## Sc3Ir4Ga in R-3m
ML-r2SCAN meta-GGA results
bulk modulus: 195 GPa

## amorphous Si54B27Co19
ML-r2SCAN meta-GGA results
remark: a learned potential made the glass
formation energy: 0.15 eV/atom

## InAs0.3125P0.6875/In0.8125Ga0.1875As on InP(001)
ML-HSE06 + spin-orbit coupling results
remark: this method failed a lab check
hole barrier from the first layer into the second: -0.33 eV

## 1L ZrSe2 contacted by Td-MoTe2
ML-r2SCAN+rVV10 results
unrelaxed work of separation: 0.27 J/m²

## AlPd2F11 in Ibam
ML-r2SCAN+rVV10 results
hole mass: 9.7 m_e

## non-crystalline 82.1HfO2–12.6TiO2–5.3Sc2O3 (mol%)
ML-r2SCAN+rVV10 results
remark: a learned potential made the glass
Young's modulus: 146 GPa

## In4Te7Se3 in Pm, selenium hopping between interstitial positions, path: the easiest
ML-HSE06 on a learned potential's paths results
migration barrier: 0.61 eV

## tetragonal PrSF (001) deposited on tetragonal SnO2 (100)
ML-r2SCAN+rVV10 results
remark: this method failed a lab check
work of separation: 0.77 J/m²

## Y2SrSi6 in P6/mmm
ML-r2SCAN meta-GGA results
formation energy: -0.45 eV/atom

## Ta2Ni3Cu2 in C2/m
ML-r2SCAN meta-GGA results
estimated band gap: 0.00 eV

## amorphous HoN0.27O1.09/GaN stack
ML-r2SCAN with hybrid band edges results
remark: a learned potential made the glass; this method failed a lab check; 4f levels left out
electron barrier: 1.01 eV

## Fm-3m Au(111) on P4/nmm BaHfN2(001)
ML-r2SCAN+rVV10 results
remark: this method failed a lab check
work of separation: 1.01 J/m²

## interface of β-AlGaO3 with β-Al0.25In0.25Ga1.5O3, strained to β-AlGaO3 (001)
an ML model of a dielectric-dependent hybrid + spin-orbit coupling results
remark: this method failed a lab check
hole barrier from the first layer into the second: -0.19 eV

## amorphous Sb32S32Te36
ML-r2SCAN+rVV10 results
remark: a learned potential made the glass
formation energy: -0.08 eV/atom

## NiZn gate electrode on amorphous SiO2
ML-r2SCAN meta-GGA results
remark: a learned potential made the glass
unrelaxed work of separation: 0.28 J/m²

## TaThAlO6 in P42nm
ML-HSE06 hybrid DFT results
estimated band gap: 4.82 eV